Machine-learning estimates, not calculations

Crystal	Method	Remark	Work of separation [J/m²]
InBi(102) on top of Pt3Si(11-1)	ML-predicted r2SCAN+rVV10	-	1.89
Ta5B6(010) on top of Mo(100)	ML-predicted r2SCAN+rVV10	-	6.36
TaO2(100) on top of Cs(111)	ML-predicted r2SCAN+rVV10	-	0.85
ZnAl2Te4(100) on top of MgSiAs2(101)	ML-predicted r2SCAN+rVV10	-	0.6
P63/mmc MnAs(10-10) on Fm-3m Th(111)	ML-predicted r2SCAN+rVV10	-	2.53
CuGaSe2(110) on top of Na2S(110)	ML-predicted r2SCAN+rVV10	-	0.57
Pt2Ge3(201) on top of In(001)	ML-predicted r2SCAN+rVV10	-	1.53
MgSe(100) on top of CsPbF3(100)	ML-predicted r2SCAN+rVV10	-	0.54
CoSi2(111) on top of CaMg2As2(0001)	ML-predicted r2SCAN+rVV10	this method failed a lab check: work of separation	1.35
PrPt2(111) on top of Ta2C(0001)	ML-predicted r2SCAN+rVV10	-	3.94
tetragonal YSi2(001) on top of BaHCl(101)	ML-predicted r2SCAN+rVV10	this method failed a lab check: work of separation	0.47
MnO2(110) on top of CuGaSe2(101)	ML-predicted r2SCAN+rVV10	-	1.15
Pm-3m HoRh(110) on Cmcm NiB(010)	ML-predicted r2SCAN+rVV10	-	3.03
NaBr(110) on top of c-BN(110)	ML-predicted r2SCAN+rVV10	-	0.26
TiW(110) [bcc (110)] on top of Rh2P(110)	ML-predicted r2SCAN+rVV10	-	4.58
Al(100) on top of Ca3SnO(110)	ML-predicted r2SCAN+rVV10	this method failed a lab check: work of separation	1.1